Surrogate-model predictions

We ran surrogate HSE06 on the W_C-Zr_C pair in 4H-SiC (remark: shallow levels aren't counted) and found that its (+3/+2) level measured from the valence band maximum is 0.63 eV.
When the Ga-on-Hf substitution and the Be-on-Hf substitution on neighbouring sites in HfZrO4 (space group Pc) (an ordered alloy) is calculated with ML-estimated HSE06, the energy gain upon Be_Hf(+1) + Ga_Hf(-1) → Be_Hf–Ga_Hf(0) is 1.19 eV.
When interstitial Li next to interstitial N in Si-I is calculated with ML-predicted HSE06, the complex binding energy for total charge 0 is 1.37 eV.
When the 1NN complex of the Ca_Sc substitutional defect with S occupying one O site in cubic Sc2O3 is calculated with ML-predicted HSE06, the binding energy (positive if they attract) (Ca_Sc(-1) + S_O(+4) → Ca_Sc–S_O(+3)) is 1.58 eV.
When the nearest-neighbour configuration of the Ta_Al substitutional defect and a single Ag atom replacing Al in α-Al2O3 is calculated with ML-HSE06 (remark: shallow levels aren't counted), the thermodynamic -1/-2 level above the valence band is 6.76 eV.
When Cr(i)^+2 in orthorhombic YF3 is calculated with ML-predicted HSE06, the kinetic barrier to long-range diffusion is 1.57 eV.
When the interstitial Co atom with charge -1 in HfO2 (space group Pca21) (polar orthorhombic) is calculated with ML-r2SCAN, the rate-limiting migration barrier is 1.07 eV.
We ran ML-estimated HSE06 on the F_O-Cl_i pair in rutile GeO2 (space group P42/mnm) and found that its complex binding energy, F_O(+1) + Cl_i(+1) → F_O–Cl_i(+2) is -0.06 eV.
When a Ta_Sn substitution beside a Ga atom occupying a Sn site in litharge-type SnO is calculated with ML-predicted HSE06 (remark: shallow levels aren't counted), the transition level above valence band (+1/0) is 0.01 eV.
We ran ML-HSE06 on the nearest-neighbour configuration of a single C atom replacing Ge and an interstitial Ge atom in diamond-cubic Ge (space group Fd-3m) and found that its complex binding energy, C_Ge(0) + Ge_i(0) → C_Ge–Ge_i(0) is 1.18 eV.
When a Na atom occupying a Ga site next to a Sr atom occupying a Ga site in α-GaN is calculated with estimated HSE06, the binding energy, neutral complex from neutral partners is 1.06 eV.
We ran estimated HSE06 on a Sc_In substitution paired with a vacancy on the O site in bixbyite In2O3 (space group Ia-3) and found that its binding energy (positive if they attract) (Sc_In(0) + v_O(+2) → Sc_In–v_O(+2)) is 0.07 eV.
When interstitial N next to interstitial Zr in monoclinic ZrO2 (space group P21/c) is calculated with ML-estimated HSE06 (remark: shallow levels aren't counted), the transition level above valence band (-1/-2) is 5.01 eV.
We ran ML-HSE06 on In substituting for Zr next to a Si vacancy in zircon, ZrSiO4 and found that its stabilization energy of the pair in In_Zr(-1) + v_Si(-4) → In_Zr–v_Si(-5) is -1.16 eV.
We ran estimated HSE06 on Ag on Al's site next to O on N's site in wurtzite AlN (space group P63mc) (remark: shallow levels aren't counted) and found that its transition level for 0/-1 relative to the VBM is 1.62 eV.
When vacancy-mediated Lu_Zn (V_Zn partner) [-1] in ZnTe (space group F-43m) (zinc-blende) is calculated with surrogate r2SCAN, the long-range migration barrier is 1.54 eV.